All values below are estimates from a machine-learned model of what the named method would give, not calculations or measurements. Some random noise has been added.

Estimated binding energy E_b (positive if bound) for neutral defects for a complex of substitutional carbon on the aluminum site and substitutional chromium on the aluminum site in θ-aluminum(III) oxide (estimated DFT-HSE06): about 1.2 eV.
Evaluating the binding energy (positive if they attract) (between neutral defects) for Ag incorporated on the B sublattice adjacent to Se incorporated on the N sublattice (Ag(B)–Se(N)) in BN (F-43m, cubic) with estimated DFT-HSE06 gives about 3.4 eV.
The segregation energy (best interface site versus semiconductor bulk, negative values favour pile-up) that estimated DFT-r2SCAN assigns to an interstitial iron atom at the interface between Ti5Si3 and Ge(110) (remark: an idealized interface) is -3.20 eV.
The relaxed work of separation (impurity left on the energetically preferred surface) that estimated DFT-r2SCAN assigns to an interface holding 1.2e15 fluorine atoms per square centimetre between Pd(111) and Ta2C(01-12) (anti-CdI2 structure) (remark: not checked against measurements) is about 0.06 J/m².
The entry for Ru on Si's site next to Ti on Si's site in diamond cubic Si (Fd-3m) records the estimated DFT-HSE06 E_bind (neutral defects, positive if bound) as 1.5 eV.
Going by estimated DFT-HSE06, the cumulative binding energy for a monovacancy with two B and two Sn substituted in its first shell in silicon (remark: all defects neutral) should be 3.0 eV.
System: Cu(111) bonded to RuO2(100) (rutile structure) with chlorine at a coverage of 0.15 ML in between (remark: this method has passed no lab check, and failed one on pairs that react); functional: estimated r2SCAN+rVV10; relaxed work of separation (cost per unit area of detaching the film, with the impurity on the more favourable face): about 1.3 J/m².
